Machine-learning estimates, not calculations

At the ML-estimated r²SCAN+rVV10 level, PbTi3O7(001) on a KErS2(0001) substrate shows an ideal work of separation (W_sep) of 0.9 J/m2.

At the ML-estimated r²SCAN+rVV10 level, InSb(100) on an AgAlTe2(101) substrate shows an ideal work of separation (W_sep) of 0.56 J/m2.

According to ML-estimated r²SCAN+rVV10, Pm-3m Po(100) on P63/mmc MoSe2(0001) (remark: this method failed a lab check: work of separation) has an ideal work of separation (W_sep) of 0.44 J/m2.

At the ML-estimated r²SCAN+rVV10 level, Pd7Se4(110) on a Hf(0001) substrate shows an ideal work of separation (W_sep) of 4.2 J/m2.

At the ML-estimated r²SCAN+rVV10 level, AgYTe2(001) on a SiO2(001) [P41212] substrate shows an ideal work of separation (W_sep) of 1.56 J/m2.

According to ML-estimated r²SCAN+rVV10, Pnma HfSi(210) on Pm-3m PdCu3(100) has an ideal work of separation (W_sep) of 3.54 J/m2.

At the ML-estimated r²SCAN+rVV10 level, Y2C(0001) on a Lu(0001) substrate shows an ideal work of separation (W_sep) of 2.24 J/m2.

According to ML-estimated r²SCAN+rVV10, TbMg(100) on a CoSn(10-10) substrate has an ideal work of separation (W_sep) of 3.15 J/m2.

According to ML-estimated r²SCAN+rVV10, the interface between W(110) and VN(110) (remark: this method has passed no lab check, and failed one on pairs that react) has a separation work of 4.5 J/m2.

At the ML-estimated r²SCAN+rVV10 level, the interface between Rh(001) and Ni2Si(210) (remark: this method has passed no lab check, and failed one on pairs that react) shows a separation work of 4.6 J/m2.

According to ML-estimated r²SCAN+rVV10, Pnma SrY2O4(001) on Fd-3m C(110) has an ideal work of separation (W_sep) of 1.58 J/m2.

At the ML-estimated r²SCAN+rVV10 level, BaAg5(11-21) on a Rh(110) substrate shows an ideal work of separation (W_sep) of 2.83 J/m2.

According to ML-estimated r²SCAN+rVV10, AgIn5Se8(001) on a LaAsTe(001) substrate has an ideal work of separation (W_sep) of 0.57 J/m2.

According to ML-estimated r²SCAN+rVV10, Ag(001) on KBr(110) (rock salt structure) (remark: this method failed a lab check: a work of adhesion's change between two substrates) has a separation work of 0.43 J/m2.

At the ML-estimated r²SCAN+rVV10 level, Pm-3m BaNbO3(111) on P-3m1 Sb2Te(0001) shows an ideal work of separation (W_sep) of 1.6 J/m2.

According to ML-estimated r²SCAN+rVV10, P63/mmc AgCoO2(10-10) on I-42d CuGaSe2(101) has an ideal work of separation (W_sep) of 0.77 J/m2.

At the ML-estimated r²SCAN+rVV10 level, Ti5Te4(110) on a ZnPtF6(01-12) substrate (remark: this method failed a lab check: work of separation) shows an ideal work of separation (W_sep) of 1.03 J/m2.

At the ML-estimated r²SCAN+rVV10 level, Fm-3m Co(111) on P-3m1 AgScSe2(0001) (remark: this method failed a lab check: work of separation) shows an ideal work of separation (W_sep) of 1.26 J/m2.

According to ML-estimated r²SCAN+rVV10, LiPb(10-11) on a c-BN(110) substrate (remark: this method failed a lab check: work of separation) has an ideal work of separation (W_sep) of 1.1 J/m2.

According to ML-estimated r²SCAN+rVV10, the interface between Pb(001) and PtCoO2(11−20) (remark: this method has passed no lab check, and failed one on pairs that react) has a separation work of 1.65 J/m2.

According to ML-estimated r²SCAN+rVV10, P4/mbm Mo3B2(110) on P4/nmm TaMoN(001) has an ideal work of separation (W_sep) of 3.17 J/m2.

According to ML-estimated r²SCAN+rVV10, InTe(100) on a Ni3N(10-11) substrate has an ideal work of separation (W_sep) of 2.51 J/m2.

According to ML-estimated r²SCAN+rVV10, the interface between Sb(0001) and TaC(110) (remark: this method has passed no lab check, and failed one on pairs that react) has a separation work of 1.49 J/m2.

According to ML-estimated r²SCAN+rVV10, PtIn2(111) on a ThIr5(0001) substrate has an ideal work of separation (W_sep) of 3.14 J/m2.

At the ML-estimated r²SCAN+rVV10 level, V5Si3(110) on a TaAs(001) substrate shows an ideal work of separation (W_sep) of 4.86 J/m2.

According to ML-estimated r²SCAN+rVV10, Cmcm NbB(111) on Pnma PtSi(011) has an ideal work of separation (W_sep) of 3.17 J/m2.

According to ML-estimated r²SCAN+rVV10, Pm-3m TbMg(111) on P63/mmc Re(0001) has an ideal work of separation (W_sep) of 3.15 J/m2.

According to ML-estimated r²SCAN+rVV10, NdS2(100) on a PbClF(001) substrate has an ideal work of separation (W_sep) of 0.77 J/m2.

According to ML-estimated r²SCAN+rVV10, Ir3Si4(100) on a Fe3Si(100) substrate has an ideal work of separation (W_sep) of 4.44 J/m2.

According to ML-estimated r²SCAN+rVV10, Fm-3m K2S(111) on P42/mnm GeO2(101) has an ideal work of separation (W_sep) of 0.5 J/m2.

At the ML-estimated r²SCAN+rVV10 level, Sr2Nb2O7(010) on an AgGaS2(101) substrate shows an ideal work of separation (W_sep) of 0.39 J/m2.

According to ML-estimated r²SCAN+rVV10, P4/mmm MnIr(101) on R-3m Bi(0001) has an ideal work of separation (W_sep) of 1.63 J/m2.